ML estimates for possibly hypothetical materials (not first-principles results):

Calculations on the Bi0.5La0.5LuO3/Ba0.5Sr0.5Zr0.75Sn0.25O3 heterojunction, coherently strained to (001)-oriented LaInO3 with an ML model of a dielectric-dependent hybrid + SOC (remark: this method failed a lab check) yield a ΔEc (Ba0.5Sr0.5Zr0.75Sn0.25O3 relative to La0.5Bi0.5LuO3) of 0.7 eV.
With ML-r2SCAN, we obtain for an Ir3Rh electrode on a-SiO2 (remark: a learned potential made the glass; this method failed a lab check) an effective work function (EWF) of 4.8 eV.
Calculations on monoclinic AgCuCs4As2 [C2/m, No. 12] with ML-r2SCAN+rVV10 (remark: without LO-TO splitting) yield a highest Γ-point phonon frequency of 257 cm⁻¹.
With ML-r2SCAN with HSE06 band edges, we obtain for interstitial O (O_i) in cubic ErY3O6 [Ia-3, No. 206] (at the chemical potential limit most favorable to the defect) (remark: further charges may be stable) a defect formation energy E^f for a mid-gap Fermi level of 0.4 eV.
With ML-r2SCAN, we obtain for cubic Hg6BiO8 [Fm-3m, No. 225] a bulk modulus K of 95 GPa.
With ML-r2SCAN, we obtain for triclinic Au12Ag3Tl3Sm7O6 [P1, No. 1] a heat of formation of -1.4 eV/atom.
With ML-r2SCAN+rVV10 with HSE06 band edges, we obtain for a film of Bi (0001) on berlinite-structured GaPO4 (01−12) an n-SBH of 2.2 eV.
With ML-r2SCAN, we obtain for Ca2ScZn [Imm2] a heat of formation of -0.1 eV/atom.
With ML-r2SCAN, we obtain for Ta and Cd on each other's sites in CdTa2(As2O7)3 [P21/c] (charge: 0) a site-exchange energy for two neighboring atoms of 2.2 eV.
Calculations on Al on Si's site in Ag4CdSi2S7 [Cc] (in the growth that favours it most) with ML-r2SCAN with HSE06 band edges (remark: further charges may be stable) yield a defect formation energy E^f for a mid-gap Fermi level of -0.1 eV.
Calculations on the rhombohedral Ni3Se2 (10-11)/triclinic Te3SeO8 (001) contact with ML-r2SCAN+rVV10 with HSE06 band edges (remark: this method failed a lab check) yield an n-SBH of 1.2 eV.
Calculations on orthorhombic Rh5Zr2Sb [Pbam, No. 55] with ML-r2SCAN yield a bulk modulus K of 206 GPa.
Calculations on Si replacing Al (Si_Al) in rhombohedral Cr3Al2O12 [R-3, No. 148] with ML-DD-RSH-CAM (remark: further charges may be stable) yield a transition level ε(+1/0) measured from the VBM of 3.5 eV.
Calculations on trigonal Pb4HgO10 [P-3m1, No. 164] with ML-r2SCAN+U yield a G of 26 GPa.
Calculations on interstitial O (O_i) in monoclinic CoCu2B2O6 [P2_1/c, No. 14] (at the chemical potential limit most favorable to the defect) with ML-r2SCAN with HSE06 band edges (remark: further charges may be stable) yield a defect formation energy E^f for a mid-gap Fermi level of 1.9 eV.
With ML-r2SCAN+rVV10, we obtain for orthorhombic SnZnSiO5 [Pca2_1, No. 29] a hole effective mass mh* of 5 mₑ.
With ML-r2SCAN, we obtain for monoclinic Ge3MoN3 [C2/c, No. 15] a bulk modulus K of 121 GPa.
Calculations on hexagonal FeMnY3S7 [P6_3, No. 173] with ML-r2SCAN and HSE06 yield an ion-clamped dielectric constant of 6.9.
Calculations on the bcc Cs (110)/trigonal CaCd2As2 (0001) contact with ML-r2SCAN+rVV10 with HSE06 band edges (remark: this method failed a lab check) yield an n-SBH of 0.2 eV.
With ML-r2SCAN+rVV10, we obtain for a film of Sn (100) on wolframite-structured InTaO4 (−111) (remark: this method failed a lab check) an interfacial work of separation of 0.6 J/m^2.
With ML-r2SCAN, we obtain for orthorhombic In3Ca7N2(113) [Cmmm, No. 65] a surface energy σ of 0.8 J/m^2.
With ML-r2SCAN+rVV10 with HSE06 band edges, we obtain for Sn on Bi's site in BiScS3 [P21/m] (in the growth that favours it most) (remark: further charges may be stable) a defect formation energy E^f for a mid-gap Fermi level of 0.4 eV.
With ML-r2SCAN, we obtain for cubic ZnCuCoHf [F-43m, No. 216] a bare plasma frequency ωpl of 3.8 eV.
With an ML model of the study of adsorption in HSE06 (starting from r2SCAN's structures), we obtain for monoclinic RbBC8(012) [Pm, No. 6] a ΔE_Cl* (HSE06) of -1.6 eV.